# Output of a DFT surrogate for materials that may not exist

BaZrS3 (Pnma), (100) surface, from the bulk band edges by ML-HSE06 → VBM depth below vacuum 6.69 eV
orthorhombic Li3Al3As4 (I212121) by ML-r2SCAN → isotopically pure average lattice thermal conductivity at 300 K (r2SCAN, BTE) 5.7 W/(m K)
monoclinic Zr28Ta2Si7Sn7C15 (P21/m) by ML-r2SCAN → predicted energy gap 0.00 eV
triclinic Cu2HgSiTeAs3 (P-1) by ML-HSE06 → high-frequency dielectric constant ε∞ 12.9
TeO2 (Fdd2), interstitial Au, in the growth that favours it most by ML-r2SCAN with HSE06 band edges (remark: further charges may be stable) → E_form (EF at midgap) 2.39 eV
amorphous Ag46Ga11Sb43 by ML-r2SCAN+rVV10 (remark: a learned potential made the glass) → Young's modulus 43.4 GPa
tetragonal LaCuSb2 (P4/nmm) by ML-r2SCAN+rVV10 → shear modulus of elasticity 34.5 GPa
monoclinic KHTeO3 (P21/c), (11-1) facet, from the bulk band edges by ML-r2SCAN+rVV10 → VBM depth below vacuum 5.78 eV
tetragonal Li2Al2Co3Ni (I4/mmm) by ML-r2SCAN → heat of formation -0.20 eV per atom
trigonal ZrTe2(0001)/cubic ZrO2(111) by ML-r2SCAN+rVV10 with HSE06 band edges (remark: this method failed a lab check) → Schottky barrier Φn 2.34 eV
PtCoNaH (P4/nmm) by ML-r2SCAN → bulk modulus K 78 GPa
orthorhombic SrAgScSe3 (Cmcm) by ML-HSE06 → predicted energy gap 1.76 eV
orthorhombic PbTaIr (Imma) by ML-r2SCAN → heat of formation -0.18 eV per atom
crystalline RuV/Al2O3 interface by ML-r2SCAN (remark: a learned potential made the glass; this method failed a lab check) → effective work function 4.37 eV
InxAl1−xP (x = 0.6875)–In0.5Ga0.5P0.75Sb0.25 heterointerface on a (001) InP substrate by ML-HSE06 + spin-orbit coupling (remark: this method failed a lab check) → VBM of In0.6875Al0.3125P relative to In0.5Ga0.5P0.75Sb0.25 -0.54 eV
tetragonal Ra2LaCu2O7 (I4/mmm), neutral O-site vacancy (V_O), O-rich regime by ML-r2SCAN → energy of formation 0.11 eV
Im-3m Fe(110) on Pbam PbZrO3(001) by ML-r2SCAN+rVV10 with HSE06 band edges (remark: this method failed a lab check) → Schottky barrier Φn 0.72 eV
monoclinic ZrSnSiO6 (P2/c) by ML-r2SCAN (remark: without LO-TO splitting) → maximum zone-center phonon frequency (no LO-TO splitting) 878 1/cm
Co dissolved in Ru at 600 K by ML-r2SCAN → ΔG_seg (bulk → GB) -0.33 eV
triclinic TeO3 (P-1) by ML-r2SCAN → heat of formation -0.87 eV per atom
cubic MnN (Fm-3m) by ML-r2SCAN → αV/3 at 300 K 9.6 ppm/°C
ScGe on top of diamond(100) by ML-r2SCAN with HSE06 band edges (remark: this method failed a lab check) → Schottky barrier Φn 4.04 eV
V(110) on calcite-structured MgCO3(10−14) by ML-r2SCAN+rVV10 with HSE06 band edges → Schottky barrier Φn 2.18 eV
BaSrBi4F24 (P-1) by ML-r2SCAN+rVV10 → conduction-band effective mass 1.21 m_0
monoclinic MnFe4PSe4 (Cm), neutral P-site vacancy (V_P), P-rich regime by ML-r2SCAN → energy of formation 3.08 eV
GaSb–InxAl1−xAs (x = 0.375) heterointerface on a (001) InAs substrate by ML-HSE06 + spin-orbit coupling (remark: this method failed a lab check) → VBM of GaSb relative to In0.375Al0.625As 0.74 eV
tetragonal Au2B (P42/mnm) by ML-HSE06 → heat of formation 0.25 eV per atom
cubic CuSc2S4 (Fd-3m) by ML-r2SCAN (remark: without LO-TO splitting) → maximum zone-center phonon frequency (no LO-TO splitting) 365 1/cm
K2ZnS2 (P3121) by ML-r2SCAN+rVV10 → heat of formation -1.23 eV per atom
amorphous Hf84Sr16 oxide by ML-r2SCAN (remark: a learned potential made the glass) → static relative permittivity 17.6
NaCl-type LiI(100)/orthorhombic Sb2S3(100) interface by ML-r2SCAN+rVV10 with HSE06 band edges → VBM of LiI relative to Sb2S3 -0.19 eV
trigonal Li2HfN2 (P-3m1), (10-11) facet, from the bulk band edges by ML-HSE06 → VBM depth below vacuum 3.82 eV